These calculated values have been blurred a little, so none is exact.

At the approximate DFT (r2SCAN) level, the dopant–vacancy binding energy (positive for a bound pair) for V_W-mediated Ga_W diffusion in W is 0.4 eV.
The short answer is that the approximate DFT (r2SCAN) dopant–vacancy binding energy (positive for a bound pair) for V_Mo-mediated Pd_Mo diffusion in Mo is 0.6 eV.
The approximate DFT (r2SCAN) functional places the dopant–vacancy binding energy (positive for a bound pair) for vacancy-mediated vanadium diffusion on the Ru sublattice in Ru at 0.04 eV.
For Ti migration by the vacancy mechanism in Nb (Im-3m, bcc, on Nb's site, paired with a vacancy of Nb), the approximate DFT (r2SCAN) dopant–vacancy binding energy (positive for a bound pair) is about 0.20 eV.
With exchange and correlation described by approximate DFT (r2SCAN), the dopant–vacancy binding energy (positive for a bound pair) for V_W-mediated Zr_W diffusion in W is about 0.26 eV.
Checked the approximate DFT (r2SCAN) dopant–vacancy binding energy (positive for a bound pair) for V_W-mediated Sn_W diffusion in W and got 0.90 eV.
For V_Au-mediated Nb_Au diffusion in Au, approximate DFT (r2SCAN) gives the dopant–vacancy binding energy (positive for a bound pair) as 0.13 eV.
The dopant–vacancy binding energy (positive for a bound pair) for V_Rh-mediated Ti_Rh diffusion in Rh, according to approximate DFT (r2SCAN), is -0.2 eV.
Within approximate DFT (r2SCAN), the dopant–vacancy binding energy (positive for a bound pair) for V_Ta-mediated Al_Ta diffusion in bcc Ta (Im-3m) comes to 0.4 eV.
For V_Ni-mediated Ag_Ni diffusion in Ni, approximate DFT (r2SCAN) gives the dopant–vacancy binding energy (positive for a bound pair) as about 0.30 eV.
The dopant–vacancy binding energy (positive for a bound pair) obtained with approximate DFT (r2SCAN) for V_Au-mediated Pd_Au diffusion in Au is about 0.0 eV.
The approximate DFT (r2SCAN) dopant–vacancy binding energy (positive for a bound pair) for V_Mo-mediated Mg_Mo diffusion in Mo is about 0.1 eV.
For V_Rh-mediated Ni_Rh diffusion in Rh, the dopant–vacancy binding energy (positive for a bound pair) expected from approximate DFT (r2SCAN) is about 0.03 eV.
